Estimated by a model fitted to DFT

Crystal, Functional, Work of separation W_sep [J m-2]
Pm-3m TiRu(111) on Pm-3n V3Si(111), ML-estimated r2SCAN+rVV10, 4.85
film of tetragonal LaCuOS(001) on monoclinic HfSe3(001), ML-estimated r2SCAN+rVV10, 0.83